Note: every value here is a machine-learned estimate of the named method's result; none was calculated or measured. Some random noise has been added.

We report the surrogate r2SCAN meta-GGA impurity-modified work of separation for a film of CoAl(110) on Mo-terminated Mo₃Si(001) (A15 structure) with O at a dose of 1.3e15 cm^-2 at the interface (remark: not checked against measurements) as 1.4 J/m^2.
Question: For the Pt interstitial at the interface that Si(001) forms with amorphous SiO₁.₂₂N₀.₅₂ (remark: an idealized interface; a learned potential made the glass), what is the best-site segregation energy in surrogate r2SCAN meta-GGA? Answer: -0.2 eV.
When the defect in diamond cubic silicon (Fd-3m) made by adding the Cr interstitial to a vacancy whose nearest neighbours include three N (remark: all defects neutral) is treated with surrogate HSE06 hybrid DFT, the interstitial trapping energy is about 0.80 eV.
Here the pairing energy for neutral defects (isolated defects minus complex) for As on Si's site next to interstitial Nb in diamond cubic Si (Fd-3m) is given by surrogate HSE06 hybrid DFT as 0.5 eV.
The relaxed work of separation for Al(001) deposited over N impurities at 1.3e15 cm⁻² on B-terminated AlB₂(0001) (aluminium diboride structure) (remark: this method has passed no lab check, and failed one on pairs that react), according to surrogate r2SCAN+rVV10, is 0.5 J/m^2.
